orthorhombic SnGe2Os6Ru3O24 (Cmmm), T = 300 K by ML-r2SCAN+U => median lifetime (heat carriers) 32 ps
As16S17 (P1), at 300 K by ML-r2SCAN => median lifetime (heat carriers) 11 ps
triclinic ScNb3Te6Cl10 (P-1), T = 300 K by ML-r2SCAN+rVV10 => median lifetime (heat carriers) 15 ps
orthorhombic Na2CdCl4 (Pbam), T = 300 K by ML-r2SCAN => median lifetime (heat carriers) 3.1 ps
Mg2SnSiAs4 (I-4), at 300 K by ML-r2SCAN+rVV10 => median lifetime (heat carriers) 75 ps
BaCuSbSe3 (Pbam), at 300 K by ML-r2SCAN+rVV10 => median lifetime (heat carriers) 8 ps
hexagonal Al5C3N (P63/mmc), T = 300 K by ML-r2SCAN => median lifetime (heat carriers) 5 ps
cubic Ag2NaAlF6 (Fm-3m), T = 300 K by ML-r2SCAN => median lifetime (heat carriers) 1.0 ps
rhombohedral Na3Bi3US8 (R-3m), T = 300 K by ML-r2SCAN+rVV10 => median lifetime (heat carriers) 9 ps
tetragonal YBSe2 (I-42d), T = 300 K by ML-r2SCAN => median lifetime (heat carriers) 6 ps
tetragonal Mg2ThSe4 (P4122), T = 300 K by ML-r2SCAN+U => median lifetime (heat carriers) 28 ps
orthorhombic FeSe(SeH) (Pnma), T = 300 K by ML-r2SCAN+U => median lifetime (heat carriers) 12 ps